Estimated by a model fitted to DFT

{"formula": "wurtzite GaN", "sg": "P63mc, no. 186", "case": "complex formed by a magnesium atom occupying a gallium lattice site and a zirconium atom occupying a gallium lattice site", "xc": "surrogate HSE06", "E_bind for Fermi energy at the valence band edge (> 0 is attractive) [eV]": 0.41}
{"formula": "ZrSiO4", "sg": "I41/amd", "case": "As on Zr's site next to interstitial N", "xc": "estimated HSE06", "E_bind for (As_Zr-N_i)′ formed from As_Zr^× + N_i′ (> 0 is attractive) [eV]": 1.54}
{"formula": "HfO2", "sg": "Pca21", "case": "La on Hf's site next to S on O's site", "xc": "ML-HSE06", "E_bind for (La_Hf-S_O)′ formed from La_Hf′ + S_O^× (> 0 is attractive) [eV]": 0.25}
{"formula": "MgO", "sg": "Fm-3m, no. 225", "case": "complex formed by a carbon atom occupying a magnesium lattice site and an interstitial beryllium atom", "xc": "surrogate HSE06", "E_bind for (C_Mg-Be_i)^•••• formed from C_Mg^•• + Be_i^•• (> 0 is attractive) [eV]": -0.15}
{"formula": "α-Al2O3", "sg": "R-3c, no. 167", "case": "complex formed by a germanium atom occupying an aluminum lattice site and an interstitial cobalt atom", "xc": "ML-estimated HSE06", "E_bind for (Ge_Al-Co_i)^•• formed from Ge_Al^• + Co_i^• (> 0 is attractive) [eV]": -0.36}
{"formula": "zinc-blende AsGa", "case": "complex formed by a zinc atom occupying a gallium lattice site and an interstitial fluorine atom", "xc": "estimated HSE06", "E_bind for Fermi energy at mid-gap (> 0 is attractive) [eV]": -0.35}
{"formula": "4H-SiC", "sg": "P63mc", "case": "Cl on C's site next to S on Si's site", "xc": "ML-predicted HSE06", "E_bind for neutral pair from neutral constituents (> 0 is attractive) [eV]": 2.29}
{"formula": "w-AlN", "case": "complex formed by a boron atom occupying an aluminum lattice site and a tantalum atom occupying an aluminum lattice site", "xc": "ML-estimated HSE06", "E_bind for (B_Al-Ta_Al)′ formed from B_Al^× + Ta_Al′ (> 0 is attractive) [eV]": 0.73}
{"formula": "β-N4Si3", "case": "complex formed by an interstitial beryllium atom and an interstitial oxygen atom", "xc": "ML-HSE06", "E_bind for (Be_i-O_i)′′ formed from Be_i^× + O_i′′ (> 0 is attractive) [eV]": 0.86}
{"formula": "monoclinic ZrO2", "sg": "P21/c", "case": "In on Zr's site next to Y on Zr's site", "xc": "estimated HSE06", "E_bind for neutral pair from neutral constituents (> 0 is attractive) [eV]": 1.16}
{"formula": "GaInO4Zn", "sg": "P2/m, no. 10", "case": "complex formed by a calcium atom occupying a gallium lattice site and an interstitial chromium atom, an ordered alloy", "xc": "ML-estimated HSE06", "E_bind for (Ca_Ga-Cr_i)^× formed from Ca_Ga′ + Cr_i^• (> 0 is attractive) [eV]": 0.67}
{"formula": "hafnon (HfO4Si)", "case": "complex formed by a tungsten atom occupying a hafnium lattice site and an interstitial cobalt atom", "xc": "ML-estimated HSE06", "E_bind for (W_Hf-Co_i)^× formed from W_Hf^× + Co_i^× (> 0 is attractive) [eV]": 1.51}
{"formula": "zinc-blende Si0.5Ge0.5", "case": "complex formed by an iodine atom occupying a silicon lattice site and an interstitial cobalt atom, an ordered alloy", "xc": "estimated HSE06", "E_bind for (I_Si-Co_i)′ formed from I_Si′ + Co_i^× (> 0 is attractive) [eV]": 0.76}
{"formula": "zinc-blende GaP", "sg": "F-43m, no. 216", "case": "complex formed by a barium atom occupying a gallium lattice site and a beryllium atom occupying a gallium lattice site", "xc": "estimated HSE06", "E_bind for (Ba_Ga-Be_Ga)′′ formed from Ba_Ga′ + Be_Ga′ (> 0 is attractive) [eV]": 0.03}
{"formula": "hexagonal La2O3", "sg": "P-3m1", "case": "Zr on La's site next to interstitial Na", "xc": "estimated HSE06", "E_bind for (Zr_La-Na_i)′ formed from Zr_La′ + Na_i^× (> 0 is attractive) [eV]": 0.45}
{"formula": "2H-Se2W", "case": "complex formed by a nickel atom occupying a tungsten lattice site and a rhenium atom occupying a tungsten lattice site", "xc": "ML-estimated HSE06", "E_bind for (Ni_W-Re_W)^× formed from Ni_W′ + Re_W^• (> 0 is attractive) [eV]": 0.41}